# Neural-network predictions for real and hypothetical materials (not simulated directly)

[ML-PBE0] monoclinic Ga2O3 [C2/m], Ti_Ga (remark: further charges may be stable): (+/0) defect level above the top of the valence band = 3.8 eV
[ML-DFT (r2SCAN)] trigonal BaSi2 [P-3m1]: bulk resistivity at room temperature = 32 μΩ·cm
[ML-DFT (r2SCAN)] CeAu2Al2 [P4/nmm], (103) surface: work function Φ = 3.9 eV
[ML-DFT (r2SCAN)] tetragonal Pd4IrTi3 [I4/mmm]: plasma energy ħω_p = 3.1 eV
[ML-DFT (r2SCAN)] rhombohedral Pd3Se2 [R32], (10-11)-oriented surface: DFT-r2SCAN CO adsorption energy = -1.1 eV
[ML-r²SCAN+rVV10] Pnma Sb2Se3(100) on top of P3221 SiO2(10-10) (remark: this method failed a lab check): interface separation energy = 0.9 J/m²
[ML-DFT (r2SCAN)] orthorhombic NbCo2Ir [Cmcm], (151)-oriented surface: specific surface energy = 2.7 J/m²
[ML-r²SCAN+rVV10 with HSE06 band edges] orthorhombic ordered Mg0.5Cd0.5Te [Pna21], Li_Cd, at the allowed chemical potentials that minimize its formation energy (remark: further charges may be stable): formation energy ΔE_f with the Fermi level at the center of the bandgap = 0.2 eV
[an ML model of a dielectric-dependent hybrid+SOC] junction between β-(Al0.25Ga0.75)2O3 and β-Al0.75In0.25GaO3 (substrate: β-Al0.25Ga1.75O3(001)) (remark: this method failed a lab check): ΔE_c (β-Al0.75In0.25GaO3 relative to β-Al0.5Ga1.5O3) = 0.0 eV
[ML-r²SCAN with HSE06 band edges] rhombohedral Ba2Zr7O16 [R-3], Ba_i, at the allowed chemical potentials that minimize its formation energy (remark: further charges may be stable): formation energy ΔE_f with the Fermi level at the center of the bandgap = 4.8 eV
[ML-hybrid DFT (HSE06)] tetragonal Na2SrNpF8 [I-42m], F_i (remark: further charges may be stable): (+/0) defect level above the top of the valence band = 0.6 eV
[ML-r²SCAN+rVV10] Cs2KScI6 [Fm-3m]: conduction-band effective mass = 3 m₀
[ML-r²SCAN+rVV10 with HSE06 band edges] Ti(0001)/TiO2(101) (anatase structure) interface: Schottky barrier height for electrons = 0.0 eV
[ML-DFT (r2SCAN)] tetragonal CrNi14Ag [P4/mmm]: plasma energy ħω_p = 4.2 eV
[ML-r²SCAN+rVV10 with HSE06 band edges] CuZn(110) on TeO2(100) (paratellurite structure): Schottky barrier height for electrons = 1.7 eV
[ML-DFT (r2SCAN)] monoclinic LaAu3Ga3 [P21/m]: predicted energy band gap = 0.0 eV